Estimates, from a fitted model

# ML-estimated ionization energy [eV]
zinc tin nitride Zn0.86Sn1.14N2: 5.84
Na0.5Sn0.06Ge0.94Pb1.75S4: 5.83
magnesium cadmium phosphide MgCd2P2: 5.20
Na2KMoF6: 5.03
ZrS1.4Se0.6: 6.64
calcium magnesium nitride Ca1.2Mg1.8N2: 3.46
Hg3BCNCl2: 6.76
Rb2Cd2O3: 4.31
nickel tantalum sulfide NiTaS3: 5.87
rubidium selenide RbSe: 3.59
indium zirconium chloride In0.8Zr0.2Cl3.1: 8.72
sodium bismuth oxide Na8Bi2O7: 4.32
orthorhombic SeO (No. 62): 7.36
orthorhombic IF (No. 36): 7.57
Zn1.27Sn0.73N2: 5.68
EuH3: 3.54
rhenium phosphide Re3P7: 5.27
ZnBiS2 (Pnma): 5.78
tin phosphide Sn3P4: 5.11
strontium calcium tin oxide Sr2Ca5SnO9: 5.33
zinc indium phosphide Zn0.76In1.24P2: 5.69